Q: What does ML-r²SCAN give for calcium tantalum oxynitride (P21/c, #14)?
A: The estimated lowest direct bandgap including spin-orbit interaction is 1.67 eV.

Q: What does ML-HSE06 give for Ba4Na6Pd5O15 (P1, #1)?
A: The estimated lowest direct bandgap including spin-orbit interaction is 2.64 eV.

Task: estimate the ML-r²SCAN+rVV10 result for Ti7H36C21N12 (P-1, #2).
Answer: estimated lowest direct bandgap including spin-orbit interaction 1.16 eV

Task: estimate the ML-HSE06 result for Rb2OsI2Cl4 (I4/mmm, #139).
Answer: estimated lowest direct bandgap including spin-orbit interaction 1.48 eV

Task: estimate the ML-r²SCAN result for ZnAuF3 (Pmn21, #31).
Answer: estimated lowest direct bandgap including spin-orbit interaction 0.94 eV

Q: What does ML-r²SCAN+rVV10 give for C15H16SbNO3 (P21, #4)?
A: The estimated lowest direct bandgap including spin-orbit interaction is 3.14 eV.

Task: estimate the ML-HSE06 result for AgCd3Cl7 (C2/m, #12).
Answer: estimated lowest direct bandgap including spin-orbit interaction 3.52 eV

Task: estimate the ML-r²SCAN result for Fr4LiB5Pb4O16 (Cmcm, #63).
Answer: estimated lowest direct bandgap including spin-orbit interaction 2.25 eV

Q: What does ML-r²SCAN+rVV10 give for C12Na8Ta2O6U (Cc)?
A: The estimated lowest direct bandgap including spin-orbit interaction is 0.92 eV.

Q: What does ML-HSE06 give for CdUBr6 (C2/m)?
A: The estimated lowest direct bandgap including spin-orbit interaction is 2.71 eV.

Q: What does ML-HSE06 give for Ca2Ga2Pb2O9 (Pbcn)?
A: The estimated lowest direct bandgap including spin-orbit interaction is 2.58 eV.

Q: What does ML-HSE06 give for YWN3 (P21/m, #11)?
A: The estimated lowest direct bandgap including spin-orbit interaction is 2.38 eV.

Q: What does ML-HSE06 give for Ac4H7SPICl (P-1, #2)?
A: The estimated lowest direct bandgap including spin-orbit interaction is 3.06 eV.

Task: estimate the ML-HSE06 result for HoAl4Ga2B3O15 (R-3, #148) (remark: 4f levels left out).
Answer: estimated lowest direct bandgap including spin-orbit interaction 7.27 eV

Q: What does ML-HSE06 give for KAgS (P4/nmm)?
A: The estimated lowest direct bandgap including spin-orbit interaction is 1.75 eV.

Q: What does ML-HSE06 give for GaSb2As (P-1, #2)?
A: The estimated lowest direct bandgap including spin-orbit interaction is 0.66 eV.

Q: What does ML-r²SCAN+rVV10 give for Ba2SbO2SCl (P21/m, #11)?
A: The estimated lowest direct bandgap including spin-orbit interaction is 3.17 eV.

Q: What does ML-GW (G₀W₀@r²SCAN) give for CdAlPSe (R3m, #160)?
A: The estimated lowest direct bandgap including spin-orbit interaction is 2.79 eV.

Q: What does ML-HSE06 give for SrLa2Te2Se2 (Cccm)?
A: The estimated lowest direct bandgap including spin-orbit interaction is 1.74 eV.

Q: What does ML-r²SCAN give for Rb12Mg4Al6Zn4SeO22 (I-43m)?
A: The estimated lowest direct bandgap including spin-orbit interaction is 2.94 eV.

Q: What does ML-HSE06 give for Rb4TlCl3 (Cmmm, #65)?
A: The estimated lowest direct bandgap including spin-orbit interaction is 2.36 eV.

Task: estimate the ML-r²SCAN result for K3Rb2H12IrNCl17 (Pnma, #62).
Answer: estimated lowest direct bandgap including spin-orbit interaction 1.10 eV

Task: estimate the ML-HSE06 result for Mg2ZnWN4 (I-42m, #121).
Answer: estimated lowest direct bandgap including spin-orbit interaction 3.72 eV

Q: What does ML-HSE06 give for MnSn(PO4)2 (C2/m, #12)?
A: The estimated lowest direct bandgap including spin-orbit interaction is 3.65 eV.